# A fitted model's guesses for materials that may not exist

[ML-r2SCAN] MgPd2 [Fd-3m] (remark: without LO-TO splitting): highest Γ-point phonon frequency = 279 cm⁻¹
[ML-r²SCAN+rVV10 with HSE06 band edges] Pd (111) on a CaTiO3 (100) substrate: barrier height ΦBn = 0.63 eV
[ML-r²SCAN+rVV10 with HSE06 band edges] TiW (100) [bcc (100)] contact to 4H SiC (11-20) (remark: this method failed a lab check): barrier height ΦBn = 1.53 eV
[ML-r²SCAN+D3] amorphous Te-Ge-Se (26 at.% Ge and 26 at.% Se, balance Te) (remark: a learned potential made the glass): formation energy = -0.02 eV per atom
[ML-r2SCAN] Ti2PtCu2 [P4/nmm], (111)-oriented surface: work function Φ = 4.10 eV
[ML-r2SCAN] amorphous lanthanum titanium oxide (Ti/(La+Ti) = 0.45) (remark: a learned potential made the glass): static dielectric constant = 24.2
[ML-r2SCAN] HfLaGePd [P4mm]: elastic shear modulus = 35.2 GPa
[ML-r²SCAN+rVV10] NaCa2AcS4 [P2/m]: electron effective mass m* = 0.52 mₑ